Ca4B20IrAu (space group P6_3/mcm) was studied in ML-r²SCAN, where its shear modulus equals 118 GPa. Hf3Mo6C8 (space group P-31m) was studied in ML-r²SCAN, where its shear modulus equals 177 GPa. Within ML-r²SCAN, Ir2V3Ru (space group R-3m) is found to have a shear modulus of 134 GPa. Within ML-r²SCAN, Mo9Ru9I8O4 (space group P-3m1) is found to have a shear modulus of 17.4 GPa.